{"compound": "Zr2BrCl3", "space_group": "P-6m2", "method": "ML-r2SCAN+rVV10", "hole effective mass [m_e]": 0.6}
{"compound": "Y10Bi8TeS", "space_group": "R-3m", "method": "ML-r2SCAN", "ρ(300 K) [μΩ-cm]": 44}
{"compound": "single-layer SnS supported on TiC(100)", "method": "ML-r2SCAN+rVV10", "unrelaxed work of separation W_sep [J/m2]": 0.7}
{"compound": "Fe", "space_group": "R-3m", "system": "Y in dilute solid solution", "method": "ML-r2SCAN+rVV10", "ΔH_sol (elemental solute reference) [eV]": 2.0}
{"compound": "Ca3Zr2O7", "space_group": "Im-3m", "system": "(110) surface, from the bulk band edges", "method": "ML-r2SCAN", "IP [eV]": 5.3}
{"compound": "CdMgS (Cd fraction 0.875)/InAlP (In fraction 0.375) heterostructure, strained to GaAs (001)", "method": "ML-HSE06+SOC", "remark": "this method failed a lab check", "conduction band step from the first layer to the second layer [eV]": 0.6}
{"compound": "monoclinic Y2MoO6(010)/cubic Rb2PtCl6(110) stack", "method": "ML-r2SCAN+rVV10", "remark": "this method failed a lab check", "ideal work of separation (W_sep) [J/m2]": 0.4}
{"compound": "cubic LiGa(111)/BeSc2Te4(100) (I-4) stack", "method": "ML-r2SCAN+rVV10", "remark": "this method failed a lab check", "ideal work of separation (W_sep) [J/m2]": 0.6}